At the ML-HSE06 with spin-orbit coupling where it matters, over all directions level, Ba<sub>3</sub>CaMoW<sub>3</sub>O<sub>16</sub> [I4<sub>1</sub>/amd] shows a conduction-band effective mass of 3.3 m_e.

According to ML-r²SCAN, Tl<sub>2</sub>PbF<sub>8</sub> [C2/m] has a conduction-band effective mass of 0.78 m_e.

At the ML-r²SCAN level, ZnLaCuTeS<sub>2</sub> [P1] shows a conduction-band effective mass of 0.76 m_e.

According to ML-r²SCAN+rVV10, Rb<sub>2</sub>SnSb<sub>2</sub> [Ibam] has a conduction-band effective mass of 1.03 m_e.

According to ML-r²SCAN, CaTi(SeO<sub>4</sub>)<sub>3</sub> [R3c] has a conduction-band effective mass of 4.3 m_e.

According to ML-r²SCAN+U, BaMnMoO<sub>6</sub> [P4/nmm] has a conduction-band effective mass of 1.52 m_e.

At the ML-r²SCAN+U level, Cu<sub>2</sub>FeGa<sub>3</sub>O<sub>7</sub> [R3m] shows a conduction-band effective mass of 7.8 m_e.

At the ML-r²SCAN+rVV10 level, Ge<sub>18</sub>H<sub>11</sub>F [P2<sub>1</sub>] shows a conduction-band effective mass of 0.42 m_e.

At the ML-r²SCAN+rVV10 level, Sb<sub>15</sub>H<sub>17</sub>ClAs<sub>2</sub> [P-1] shows a conduction-band effective mass of 0.66 m_e.

According to ML-r²SCAN, Ti<sub>2</sub>Mn<sub>2</sub>GeS<sub>8</sub> [F222] has a conduction-band effective mass of 1.07 m_e.

According to ML-r²SCAN+rVV10, C8H5SbF3IO4 [P-1] has a conduction-band effective mass of 5.1 m_e.

According to ML-r²SCAN+rVV10, Mn(SH)Br [Pmn2<sub>1</sub>] has a conduction-band effective mass of 2.11 m_e.

According to ML-r²SCAN+U, Li<sub>3</sub>MnCoO<sub>6</sub> [C2] has a conduction-band effective mass of 7.3 m_e.

According to ML-r²SCAN+U, Ba<sub>2</sub>VF<sub>8</sub> [I-42m] has a conduction-band effective mass of 16.7 m_e.

At the ML-r²SCAN+rVV10 level, C<sub>16</sub>H<sub>9</sub>ClO<sub>4</sub> [P-1] shows a conduction-band effective mass of 7.3 m_e.

At the ML-r²SCAN level, YCaSbO<sub>6</sub> [P312] shows a conduction-band effective mass of 1.61 m_e.